These calculated values have been blurred a little, so none is exact

When Be on Al's site next to C on N's site in 2H-AlN is calculated with approximate HSE06 (remark: Be_Al–C_N(+4) may not be converged), the thermodynamic +4/0 level above the valence band is 0.09 eV. When the Ca_Al-Hf_Al complex in alpha-Al2O3 (space group R-3c) is calculated with approximate HSE06, the transition level above valence band (+2/+1) is 0.06 eV. We ran approximate HSE06 on S at a N site beside substitutional Ca on the Ga sublattice in wurtzite GaN (space group P63mc) and found that its transition level above valence band (+1/0) is 0.12 eV. We ran approximate HSE06 on Mo on In's site next to Zn on In's site in bixbyite In2O3 and found that its thermodynamic charge transition level (+2/+1) from the valence band is 1.86 eV.